crystal  theory  remark  separation work [J m⁻²]
rhombohedral BaSnF6 (10-10) with a bcc Ta (100) overlayer  ML-r²SCAN+rVV10  this method failed a lab check  2.41
cubic Cu3Au (110) with a hexagonal NbSe2 (0001) overlayer  ML-r²SCAN+rVV10  this method failed a lab check  1.55